Estimates, from a fitted model

Columns: ML-estimated bandgap [eV]; ML-estimated enthalpy of formation from the elements [eV per atom]; ML-estimated highest phonon frequency ω_max [cm⁻¹]; ML-estimated linear thermal expansion coefficient [10⁻⁶/K]; ML-estimated average atomic volume [Å³]
Rb0.02K1.98CrO4 [Cmcm]: 2.8 -2.07 940 33.8 16.98
CdAg2I4 [I-4]: 3.1 -0.52 140 18.0 36.7
Bi2Te2.52S0.48: 0.25 -0.19 170 15.5 32.5
Nb0.25O0.75: 3.1 -2.63 940 5.3 13.20
BaCdSiSe4: 3.0 -1.20 440 12.8 28.7
LiGa0.7In0.3Te2: 1.8 -0.70 350 10.5 29.9
Pb0.8Sn0.11Se0.89Te0.2: 0.28 -0.44 110 18.6 29.4
Hf0.99Fe0.01S2 [P-3m1]: 2.0 -1.77 330 12.2 22.3
Fe0.1Zn0.9CoAl4O8: 3.9 -2.95 800 7.0 9.53
BaLiBi5O9: 2.6 -1.57 680 16.5 16.76
Ce0.9Ho0.1O1.9: 3.2 -3.81 520 11.1 13.41
Sc8Fe3Si3Se21: 1.1 -1.29 430 10.7 22.8
Al0.31AsIn0.69 [F-43m]: 1.1 -0.38 350 5.3 26.0
La2P2IO9: 5.2 -2.99 1100 11.4 14.91
Ge2Pb2WO8: 3.2 -1.75 930 9.5 14.62
Ba2ScGaS4.25Te0.75: 2.3 -1.91 430 12.2 26.2